Estimated by a model fitted to DFT

{"compound": "TiSi2 (001) [Fddd] on a cubic ScPd3 (100) substrate", "method": "ML-predicted r²SCAN+rVV10", "work of separation [J/m²]": 3.71}